Machine-learning estimates, not calculations

In at the Hf position paired with Y at the Hf position (In_{Hf}–Y_{Hf}) in ordered Hf0.5Zr0.5O2 (space group Pc, #7) (an ordered alloy) was studied in surrogate HSE06 hybrid DFT, where its E_bind (positive if bound) for In_{Hf}^+ + Y_{Hf}^0 -> (In_{Hf}-Y_{Hf})^+ equals 0.84 eV.
S migration by the interstitial mechanism in CdTe (space group F-43m) (zinc-blende, charge +2) was studied in ML-r2SCAN meta-GGA, where its migration barrier equals 0.89 eV.
Mn at the Al position paired with an O interstitial (Mn_{Al}–O_{i}) in corundum (aluminum(III) oxide) was studied in ML-estimated HSE06 hybrid DFT, where its E_bind (positive if bound) for Mn_{Al}^0 + O_{i}^0 -> (Mn_{Al}-O_{i})^0 equals 0.84 eV.
Within estimated HSE06 hybrid DFT, N at the O position paired with P at the O position (N_{O}–P_{O}) in periclase (magnesium monoxide) (remark: shallow levels aren't counted) is found to have a double acceptor level (-/2-) below E_c of 2.98 eV.
Cl at the C position paired with Cl at the C position (Cl_{C}–Cl_{C}) in 4H-carborundum (space group P6_3mc, #186) was studied in ML-estimated HSE06 hybrid DFT (remark: shallow levels aren't counted), where its transition level (4+/3+) above E_v equals 1.36 eV.
I at the As position paired with Y at the Ga position (I_{As}–Y_{Ga}) in CuAu-type In0.5Ga0.5As (an ordered alloy) was studied in ML-HSE06 hybrid DFT, where its E_bind (positive if bound) for I_{As}^2+ + Y_{Ga}^0 -> (I_{As}-Y_{Ga})^2+ equals 0.1 eV.
P on Ge's site next to Ta on Ge's site in α-quartz GeO2 (space group P3121) was studied in surrogate HSE06 hybrid DFT (remark: shallow levels aren't counted), where its donor level (+/0) above E_v equals 4.43 eV.
Ge on Cu's site next to N on O's site in Cu2O (space group Pn-3m) was studied in ML-estimated HSE06 hybrid DFT (remark: shallow levels aren't counted), where its donor ionization energy (+/0) equals 1.96 eV.
Within ML-predicted HSE06 hybrid DFT, Ni on Si's site next to interstitial Cl in HfSiO4 (space group I41/amd) is found to have an E_bind (positive if bound) for Ni_{Si}^- + Cl_{i}^+ -> (Ni_{Si}-Cl_{i})^0 of 1.7 eV.
Within ML-predicted HSE06 hybrid DFT, Al at the Ca position paired with Lu at the Ca position (Al_{Ca}–Lu_{Ca}) in alpha-calcium difluoride (remark: shallow levels aren't counted) is found to have a transition level (2+/0) above E_v of 8.04 eV.
Within ML-predicted HSE06 hybrid DFT, Te on Ge's site next to Te on Ge's site in diamond-cubic Ge (space group Fd-3m) is found to have an E_bind (positive if bound) for E_F at the VBM of -1.63 eV.
Within surrogate HSE06 hybrid DFT, an As substitutional paired with interstitial Cr (As_{Si}–Cr_{i}) in diamond cubic elemental silicon (remark: shallow levels aren't counted) is found to have a double donor level (2+/+) above E_v of 0.61 eV.
F migration by the vacancy mechanism in AlAs (space group F-43m) (zinc-blende, on As's site, paired with a vacancy of As, charge +3) was studied in ML-predicted HSE06 hybrid DFT, where its migration barrier equals 2.34 eV.
Migration of the Se_{C}–v_{C} pair in rock-salt tantalum(IV) carbide was studied in ML-estimated r2SCAN meta-GGA, where its migration barrier equals 4.03 eV.
Within ML-HSE06 hybrid DFT, a vacancy of Ga next to interstitial O in β-Ga2O3 (space group C2/m) is found to have an E_bind (positive if bound) for v_{Ga}^2- + O_{i}^0 -> (v_{Ga}-O_{i})^2- of 1.55 eV.
Ag at the Si position paired with a missing Si atom (Ag_{Si}–v_{Si}) in disilicon dinitride oxide (space group Cmc2_1, #36) was studied in surrogate HSE06 hybrid DFT (remark: shallow levels aren't counted), where its triple acceptor level (2-/3-) above E_v equals 3.67 eV.
W migration by the interstitial mechanism in GaAs (space group F-43m) (zinc-blende, charge +1) was studied in ML-estimated r2SCAN meta-GGA, where its migration barrier equals 1.14 eV.
Within ML-estimated HSE06 hybrid DFT, S at the N position paired with Sr at the Al position (S_{N}–Sr_{Al}) in wurtzite aluminium nitride (remark: shallow levels aren't counted) is found to have a donor ionization energy (+/0) of 4.72 eV.
Interstitial Mn paired with interstitial N (Mn_{i}–N_{i}) in monoclinic hafnium(IV) oxide was studied in surrogate HSE06 hybrid DFT, where its E_bind (positive if bound) for E_F at the CBM equals -0.11 eV.
Nb at the Zr position paired with Ti at the Zr position (Nb_{Zr}–Ti_{Zr}) in baddeleyite (zirconium(IV) oxide) was studied in ML-predicted HSE06 hybrid DFT, where its E_bind (positive if bound) for E_F at midgap equals 0.09 eV.
Within ML-estimated HSE06 hybrid DFT, C on O's site next to Y on In's site in bixbyite In2O3 (space group Ia-3) (remark: shallow levels aren't counted) is found to have a transition level (6+/4+) above E_v of 1.43 eV.
Within ML-HSE06 hybrid DFT, Br at the O position paired with F at the O position (Br_{O}–F_{O}) in α-beryllium monoxide is found to have an E_bind (positive if bound) for Br_{O}^+ + F_{O}^- -> (Br_{O}-F_{O})^0 of 1.85 eV.
Al at the Sn position paired with Ca at the Sn position (Al_{Sn}–Ca_{Sn}) in rutile tin(IV) oxide (space group P4_2/mnm, #136) was studied in estimated HSE06 hybrid DFT (remark: shallow levels aren't counted), where its double acceptor level (-/2-) above E_v equals 1.52 eV.
Within ML-HSE06 hybrid DFT, Sb at the B position paired with interstitial Be (Sb_{B}–Be_{i}) in c-boron nitride is found to have an E_bind (positive if bound) for Sb_{B}^2- + Be_{i}^0 -> (Sb_{B}-Be_{i})^2- of 2.44 eV.
Within ML-predicted HSE06 hybrid DFT, interstitial Cu paired with interstitial H (Cu_{i}–H_{i}) in rhombohedral lanthanum aluminium oxide (space group R-3c, #167) (remark: shallow levels aren't counted) is found to have a transition level (2+/0) above E_v of 4.01 eV.
Ga on Mo's site next to Zn on Mo's site in 2H-MoS2 (space group P63/mmc) was studied in surrogate HSE06 hybrid DFT, where its E_bind (positive if bound) for E_F at the CBM equals -1.58 eV.
Within ML-estimated HSE06 hybrid DFT, Nb at the Zn position paired with Y at the Zn position (Nb_{Zn}–Y_{Zn}) in zincite (zinc monoxide) is found to have an E_bind (positive if bound) for Nb_{Zn}^+ + Y_{Zn}^+ + e⁻ -> (Nb_{Zn}-Y_{Zn})^+ of -0.2 eV.
Within surrogate HSE06 hybrid DFT, Co at the Si position paired with Pt at the Si position (Co_{Si}–Pt_{Si}) in zinc-blende Si0.5Ge0.5 (an ordered alloy) is found to have an E_bind (positive if bound) for Co_{Si}^- + Pt_{Si}^- -> (Co_{Si}-Pt_{Si})^2- of 0 eV.
S on O's site next to interstitial N in alpha-quartz SiO2 (space group P3221) was studied in estimated HSE06 hybrid DFT, where its E_bind (positive if bound) for neutral pair from neutral constituents equals 0.66 eV.
Migration of the Cl_{Au}–v_{Au} pair in fcc gold was studied in ML-estimated r2SCAN meta-GGA, where its migration barrier equals 0.39 eV.
Hf at the Zn position paired with interstitial Li (Hf_{Zn}–Li_{i}) in zinc telluride (space group F-43m, #216) was studied in ML-predicted HSE06 hybrid DFT, where its E_bind (positive if bound) for Hf_{Zn}^2+ + Li_{i}^+ -> (Hf_{Zn}-Li_{i})^3+ equals -0.61 eV.
B at the W position paired with Cu at the W position (B_{W}–Cu_{W}) in tungstenite (tungsten(IV) sulfide) (space group P6_3/mmc, #194) was studied in surrogate HSE06 hybrid DFT, where its E_bind (positive if bound) for B_{W}^0 + Cu_{W}^0 -> (B_{W}-Cu_{W})^0 equals 0.8 eV.